Machine-learning estimates, not calculations

| Crystal | Method | Remark | Ideal work of separation [J m-2] |
|---|---|---|---|
| MoP(10-11) on top of rhombohedral MoS2(0001) | ML-r2SCAN+rVV10 | this method failed a lab check: work of separation | 1 |
| Pd2Ge(11-21) on top of LiPd(0001) | ML-r2SCAN+rVV10 | - | 2.64 |